Values estimated by a neural network (not simulated directly)

We ran ML-r2SCAN with HSE06 band edges on Mo3Si on AlGaN2(10-10) (remark: this method failed a lab check) and found that its Schottky barrier Φ_n is 1.75 eV.